Estimated by a model fitted to DFT

surrogate hybrid DFT (HSE06) run on tetragonal SrTiO3 (I4/mcm), Lu on Ti's site next to Zr on Ti's site finished: E_bind (isolated defects minus complex) for neutral pair from neutral constituents = -0.19 eV
estimated hybrid DFT (HSE06) run on 4H-silicon carbide (P6₃mc), platinum–silicon complex (PtC–SiC) finished: E_bind (isolated defects minus complex) for Pt(C)•• + Si(C)• → (Pt(C)-Si(C))••• = 0.44 eV